formula  space group  method  bulk modulus [GPa]
cubic La2OsZn intermetallic  Fm-3m  ML-r2SCAN+rVV10  78
BaIn3Bi2  C2/m  ML-r2SCAN+rVV10  35.5
trigonal indium aluminum iridium oxide In7Al8IrO24  P-3m1  ML-r2SCAN meta-GGA  211
CaAcCoIr3Pt2  R3m  ML-DFT (PBEsol)  173